Learned estimates of DFT results for possibly hypothetical materials (not calculations).

| Crystal | Space group | Method | Result |
|---|---|---|---|
| Si$_{3}$N$_{4}$ (11$\bar{2}$0) (P6$_{3}$/m)/Pb$_{2}$O$_{3}$ (10$\bar{1}$) (P2$_{1}$/c), lattice match 2 | - | ML-r2SCAN+rVV10 with HSE06 band edges | CBO (film − the substrate) 3.87 eV |
| Mg$_{4}$Zn$_{7}$Ru$_{6}$ intermetallic | Im$\bar{3}$m | ML-r2SCAN | position of the reflectivity dip 458 nm |
| RbSnH (rubidium tin hydride) | P2$_{1}$/m | ML-r2SCAN+rVV10 | DOS effective mass m*$_{DOS}$ (holes) 1.42 m₀ |
| BaSrMg9InAg3 | P-3m1 | ML-r2SCAN | reflectance at the local minimum of the reflection spectrum 68.0 % |